Estimated by a model fitted to DFT

crystal & space group & case & functional & result \\
\hline
SiC & - & In(C) diffusing via V(C) [0], 3C & ML-predicted HSE06 & migration barrier 6.45 eV \\
Al2O3 & R-3c & Br_int(+3), corundum & ML-predicted r2SCAN & migration enthalpy 2.81 eV \\
diamond & - & interstitially diffusing Zr in the +2 charge state & ML-HSE06 & energy barrier for diffusion (excluding formation) 2.65 eV \\
rock-salt TiN & - & substitutional In on the N sublattice diffusing with a N vacancy & ML-estimated r2SCAN & kinetic barrier to long-range diffusion 3.69 eV \\
GaSb & - & Ta_Ga bound to a nearest-neighbour Ga vacancy, q = -1, zinc-blende & ML-r2SCAN & migration barrier 2 eV \\
WSe2 & P63/mmc & Ge_i(0), bulk 2H & ML-predicted HSE06 & hopping barrier for long-range diffusion 1.07 eV \\
Si2N2O & - & 0 state of Ga on interstitial sites, orthorhombic & ML-estimated r2SCAN & energy barrier for diffusion (excluding formation) 0.67 eV \\
ZrO2 & P42/nmc & S(i) [-2], tetragonal & ML-estimated r2SCAN & migration energy 1.19 eV \\
zircon, ZrSiO4 & - & -1 state of Ga_i & ML-estimated r2SCAN & migration enthalpy 0.55 eV \\
germanium & - & +1 state of interstitial P & ML-HSE06 & diffusion barrier 0.48 eV \\
In2O3 & - & interstitially diffusing Br in charge state +3, bixbyite & surrogate r2SCAN & kinetic barrier to long-range diffusion 1.44 eV \\
silicon & - & Sn substituting Si and migrating via a Si vacancy in charge state -2 & estimated HSE06 & migration barrier 1.59 eV \\
zinc telluride (ZnTe) & - & vanadium diffusing interstitially, neutral charge state & estimated DFT-r2SCAN & migration barrier 0.68 eV \\
Ga2O3 & C2/m & B migration by the interstitial mechanism, β-phase, charge +1 & ML-estimated r2SCAN & migration barrier 1.19 eV \\
CdTe & F-43m & Ru migration by the interstitial mechanism, zinc-blende, charge +2 & ML-estimated r2SCAN & migration energy 0.93 eV \\
Sc2O3 & Ia-3 & interstitially diffusing Te with charge +2, bixbyite & ML-predicted HSE06 & activation energy for migration 1.8 eV \\
TiC & Fm-3m & vacancy-assisted Mg on Ti sites (with V_Ti), rock-salt & estimated r2SCAN & hopping barrier for long-range diffusion 4.48 eV \\
Y3Al5O12 & Ia-3d & Se migration by the interstitial mechanism, garnet, charge +2 & ML-estimated r2SCAN & energy barrier for diffusion (excluding formation) 1.08 eV \\
SiO2 & P3221 & Sb interstitial with charge +1, α-quartz & ML-predicted HSE06 & diffusion barrier 0.56 eV \\
gallium arsenide & - & interstitial vanadium diffusion, charge state +3 & estimated r2SCAN meta-GGA & migration barrier 1.28 eV \\
rhombohedral YOF & - & diffusing Nb interstitials with charge +2 & ML-estimated HSE06 & migration enthalpy 1.97 eV \\
LiTaO3 & R3c & interstitial calcium diffusion, rhombohedral, charge +2 & estimated HSE06 & migration barrier 1.73 eV \\
zinc-blende ZnSe & - & mobile interstitial Hf in the 0 charge state & ML-predicted r2SCAN & energy barrier for diffusion (excluding formation) 1.22 eV \\
Al & - & substitutional Ba on the Al sublattice diffusing with a Al vacancy, fcc & ML-estimated r2SCAN & migration barrier 1.65 eV \\